Estimated by a model fitted to DFT

R-3m Y2C(0001) on Pmmn Cu3Ge(001) was studied in estimated r²SCAN+rVV10, where its ideal work of separation (W$_{sep}$) equals 2.8 J m-2.

Ca(111) on top of HfO$_{2}$($\bar{1}$11) (baddeleyite structure) was studied in estimated r²SCAN+rVV10 (remark: this method failed a lab check: a work of adhesion's change between two substrates), where its separation work equals 1.3 J m-2.

F-43m InSb(110) on Fm-3m HoN(100) was studied in estimated r²SCAN+rVV10, where its ideal work of separation (W$_{sep}$) equals 0.5 J m-2.

Within estimated r²SCAN+rVV10, the cubic CuI(110)/CuScS$_{2}$(11$\bar{2}$0) interface is found to have an ideal work of separation (W$_{sep}$) of 0.5 J m-2.

the Zn(0001)/Mg$_{3}$Sb$_{2}$(10$\bar{1}$1) interface was studied in estimated r²SCAN+rVV10 (remark: this method failed a lab check: work of separation), where its ideal work of separation (W$_{sep}$) equals 0.7 J m-2.

the GaSe(0001) (P6$_{3}$/mmc)/Bi$_{2}$O$_{2}$Se(112) interface was studied in estimated r²SCAN+rVV10, where its ideal work of separation (W$_{sep}$) equals 0.3 J m-2.

the ScGe$_{2}$(010)/NbAs(001) interface was studied in estimated r²SCAN+rVV10, where its ideal work of separation (W$_{sep}$) equals 4.1 J m-2.

F-43m ZnS(111)B on P-3m1 Ge2Sb2Te5(0001) was studied in estimated r²SCAN+rVV10, where its ideal work of separation (W$_{sep}$) equals 0.4 J m-2.